Machine-learning estimates for real and hypothetical materials:

- MgZn2Cd9Se12 (space group P2_1/m): ML-DFT-r2SCAN minimum lattice thermal conductivity κ_min 0.44 W/(m·K)